crystal	space group	functional	result
RhIr5V2Al18La2	P21/m	ML-r2SCAN	imaginary relative permittivity (2nk) at 633 nm 20
Zr12CuTi3	P4/mmm	ML-r2SCAN	imaginary part of the interband dielectric function at 1.5 eV 32